Ga3InAs3P (space group #31) by ML-r²SCAN+rVV10 -> elastic constant C33 140 GPa
Sn8Ba3Ru4 (space group #12) by ML-DFT-r2SCAN -> elastic constant C33 109 GPa
Sb2MgTiO6 (space group P1) by ML-DFT-r2SCAN -> elastic constant C33 87 GPa
GaFeAsO5H (space group #2) by ML-r²SCAN+U -> elastic constant C33 137 GPa